* Sc2Ag2In (P4/mbm): ML-r2SCAN+rVV10 K0 89 GPa
* crystalline WZrC2 on amorphous Al2O3: ML-r2SCAN (remark: a learned potential made the glass; this method failed a lab check) effective work function 3.86 eV
* K(110) on PbWO4(101) (scheelite structure): ML-r2SCAN+rVV10 with HSE06 band edges n-type Schottky barrier height 0.59 eV
* Na4La33SbAs4 (C2): ML-HSE06 predicted energy gap 0.00 eV